Q: What does ML-HSE06 give for a Sn vacancy (V_Sn) in Sn4BaO9 (Pmmn) (remark: further charges may be stable)?
A: The (0/−) acceptor level above the valence band is 2.09 eV.